Pt$_2$PdLa$_3$ (C222$_1$, orthorhombic) by ML-r2SCAN → shear modulus 19.4 GPa
Sc4SiSnSe4 (P4/nmm) by ML-r2SCAN → shear modulus 45.7 GPa
Sb$_4$As$_2$Te$_3$ (R$\bar{3}$m, rhombohedral) by ML-r2SCAN → shear modulus 20.7 GPa
ZrCaO (R$\bar{3}$, rhombohedral) by ML-PBEsol → shear modulus 40.9 GPa
MoTb$_2$Si$_2$ (C2/m, monoclinic) by ML-r2SCAN → shear modulus 64 GPa
Mg$_3$Sc$_3$N (Pmmm, orthorhombic) by ML-r²SCAN+rVV10 → shear modulus 39.2 GPa
FeHV$_2$O$_7$ (P2$_1$/c, monoclinic) by ML-r²SCAN+U → shear modulus 35.5 GPa
Cd$_2$Mg$_2$Se$_3$Br$_2$ (P$\bar{4}$m2, tetragonal) by ML-r²SCAN+rVV10 → shear modulus 10.3 GPa
PbFe$_3$Si (P2$_1$/c, monoclinic) by ML-r2SCAN → shear modulus 38.6 GPa
Si$_4$B$_3$O$_{11}$N (P$\bar{6}$, hexagonal) by ML-r2SCAN → shear modulus 25.7 GPa
Sb$_3$In$_3$Se$_2$S$_4$ (P$\bar{4}$m2, tetragonal) by ML-r2SCAN → shear modulus 16.3 GPa
Ca$_5$YCo$_3$Si$_4$Pd$_2$ (P$\bar{4}$m2, tetragonal) by ML-r2SCAN → shear modulus 35.9 GPa
C$_{16}$H$_{20}$N$_8$O$_8$Zn (P$\bar{1}$, triclinic) by ML-r2SCAN → shear modulus 7.9 GPa
VNa$_2$F$_6$ (R$\bar{3}$, rhombohedral) by ML-r²SCAN+rVV10 → shear modulus 14.2 GPa
BaLa3Sb2 (P4/nmm) by ML-r²SCAN+rVV10 → shear modulus 23.5 GPa
V$_2$Si$_3$As (Cccm, orthorhombic) by ML-PBEsol → shear modulus 132 GPa